Approximate values: calculated results with some random noise added.

Approximate r²SCAN puts the minimum energy found with respect to the nearest pair for charge -1 and defect–defect distance 3.64 Å for Li on Al's site next to O on N's site in wurtzite AlN (P63mc) at about 1.26 eV.
In the case of As on Si's site next to a vacancy of O in alpha-quartz SiO2 (P3221) (remark: at or just beyond a band edge in HSE06), the ε(-1/-2) − E_v from approximate r²SCAN is about 6.9 eV.
The E_c(Si0.5Ge0.5) - E_c(Si) that approximate r²SCAN assigns to the Si0.5Ge0.5-on-Si(111) heterojunction (remark: the alloy is an ordered stand-in) is -0.01 eV.
Going by approximate r²SCAN+rVV10, the rigid work of separation for the single-layer Bi2Te3/Pt(110) interface (remark: the sheet didn't stay whole) should be 3.25 J m-2.
Approximate r²SCAN impurity segregation energy (interface minus bulk In0.25Ga0.75As) for Mn incorporated on Ga or In sites at the In0.25Ga0.75As/GaAs(001) heterojunction interface (1.56×10¹⁴ per cm²): about 0.01 eV.
The approximate r²SCAN value of the minimum energy found with respect to the nearest pair for charge 0 and defect–defect distance 3.69 Å for a complex of a F dopant on an O site and an Y dopant on a Zr site in ordered Hf0.5Zr0.5O2 (No. 7, an ordered alloy) is about 0.14 eV.
The entry for As migration by the interstitial mechanism in Al2O3 (R-3c, corundum, charge +5) (remark: r2SCAN's barrier changed by +0.56 eV from the smaller supercell to the larger, so it may not be converged in the cell's size) records the approximate r²SCAN migration barrier for 3D percolation as 4.22 eV.
The approximate r²SCAN number for the upper limit on E_mig for 3D diffusion of Ga migration by the interstitial mechanism in BeO (P63mc, wurtzite, charge +3) is 2.35 eV.
The E_c(PtGeSe) - E_c(SiC) that approximate r²SCAN+rVV10 with HSE06 band edges assigns to Pca21 PtGeSe(010) on F-43m SiC(100) is 0.19 eV.
Result for Mn on Ga's site next to Zn on Ga's site in wurtzite GaN (P63mc), approximate r²SCAN level, complex binding energy (Mn_Ga^{+1} + Zn_Ga^{-1} -> (Mn_Ga-Zn_Ga)^{0}, positive = bound): about 0.9 eV.
Estimated complex binding energy (neutral defects, positive = bound) for a complex of a vacancy on the O sublattice and a vacancy on the O sublattice in hafnon (HfSiO4) (approximate HSE06): about 0.4 eV.
Approximate r²SCAN (VASP, relaxed, k points: 4) puts the E_seg relative to the bulk for P-doped a-Ti0.50Si0.50/Si contact sample 11 (dopant on Si site 3, layer 1, coordination: 6 Ti + 2 Si) at -1.1 eV.
According to approximate r²SCAN, the unrelaxed work of adhesion for a largely disordered BaW electrode on a-ZrO2, with 4.5 interfacial O atoms per nm² (remark: a learned potential made the glass) equals 2.9 J m-2.
We report the approximate r²SCAN max. E_TS over solute jumps for migration of the Te_Si–V_Si pair in 3C-SiC (No. 216, net charge 0) (remark: r2SCAN's barrier changed by +0.47 eV from the smaller supercell to the larger, so it may not be converged in the cell's size; The program warned of excitonic_instability at the lowest form or on the highest hop, so an electronic state may not be the lowest; At the highest saddle the closed shell isn't the lowest electronic state) as 3.77 eV.
For the diffusion activation energy Q for migration of the Nb_Ir–V_Ir pair in fcc Ir (No. 225), the approximate r²SCAN value is 3.75 eV.
For the energy of partitioning from GaAs into Al0.25Ga0.75As of F_i at the Al0.25Ga0.75As/GaAs(001) heterointerface (1.56×10¹⁴ per cm²), approximate HSE06 yields about -0.51 eV.
The value we adopt for the approximate r²SCAN+rVV10 with HSE06 band edges E_c(MgAl2S4) - E_c(ZrS3) of a bilayer with MgAl2S4 on top of ZrS3 is about 2.04 eV.
The band offset shift (Al0.25Ga0.75N − GaN) for Sb in place of N at the interface of Al0.25Ga0.75N on GaN(0001) (0.71×10¹⁴ per cm²), according to approximate r²SCAN, is -0.1 eV.
